1. amorphous Sb26Ga23Se51: ML-r2SCAN+rVV10 (remark: a learned potential made the glass) Young's modulus 29.6 GPa
2. Sc₄Ag₂₁Pd₄Rh₃ intermetallic [No. 42]: ML-DFT-r2SCAN plasma frequency 3.63 eV
3. HfCu₂Sn₂ intermetallic [No. 129], (104) surface: ML-DFT-r2SCAN surface energy 0.82 J/m2
4. Ru₂GaSb (ruthenium gallium antimonide) [No. 4]: ML-r2SCAN+rVV10 energy of formation -0.18 eV/atom
5. MoC (molybdenum carbide) [No. 187], (0001) surface: ML-DFT-r2SCAN work function 5.32 eV
6. solid solution of magnesium in tungsten at a temperature of 400 K: ML-DFT-r2SCAN free energy of segregation to grain boundaries -0.85 eV
7. TaO(OH)₂ in bilayer form: ML-r2SCAN+rVV10 (remark: this method failed a lab check) work of separation 0.818 J/m²
8. amorphous Mg₀.₅₂B₀.₄₈O₀.₇₂₇N₀.₃₄₂: ML-r2SCAN with HSE06's shift (remark: a learned potential made the glass; this method failed a lab check) predicted Tauc gap 4.96 eV